Ce2EuSi2S8 [No. 9], antisite Ce on the Eu sublattice | ML-r2SCAN+rVV10 with HSE06 band edges (remark: further charges may be stable) | (+/0) level relative to the valence band maximum 1.6 eV
SrCa2WO6 [No. 148], O monovacancy | ML-r2SCAN with HSE06 band edges (remark: further charges may be stable) | (+/0) level relative to the valence band maximum 4.1 eV
Pb2ZrTiO6 [No. 160], F incorporated on the O sublattice | ML-r2SCAN with HSE06 band edges (remark: further charges may be stable) | (+/0) level relative to the valence band maximum 3.2 eV
K2Tm3TlO6 [No. 2], Tl self-interstitial | ML-r2SCAN with HSE06 band edges (remark: further charges may be stable; 4f levels left out) | (+/0) level relative to the valence band maximum 2.6 eV